{"compound": "Ba4 Hf1 P4", "space_group": "P-43n", "method": "ML-r²SCAN+rVV10", "crystal binding energy relative to isolated atoms [eV/atom]": 4.64}